Machine-learning estimates, not calculations

tetragonal MnIr (112)/orthorhombic BaPd (010) by ML-r2SCAN+rVV10 → ideal work of separation (W_sep) 2 J/m2
wurtz-stannite AgCd2GaS4 (100)/cubic NaF (100) by ML-r2SCAN+rVV10 → ideal work of separation (W_sep) 0.3 J/m2
I41md NbAs(001) on P63/mmc NiAs(10-11) by ML-r2SCAN+rVV10 → ideal work of separation (W_sep) 3.8 J/m2
cubic BAs (111)B/trigonal TiS2 (0001) by ML-r2SCAN+rVV10 → ideal work of separation (W_sep) 0.9 J/m2
hexagonal SrIn2P2 (0001)/orthorhombic Ba2ZnBi2 (110) by ML-r2SCAN+rVV10 → ideal work of separation (W_sep) 1 J/m2
trigonal PtSe2 (0001)/scheelite CaWO4 (112) by ML-r2SCAN+rVV10 (remark: this method failed a lab check: work of separation) → ideal work of separation (W_sep) 0.3 J/m2
cubic AlAs (110)/rhombohedral InSe (0001) by ML-r2SCAN+rVV10 → ideal work of separation (W_sep) 0.2 J/m2
tetragonal Sr2TiO4 (001)/hexagonal CuScO2 (11-20) by ML-r2SCAN+rVV10 → ideal work of separation (W_sep) 1.6 J/m2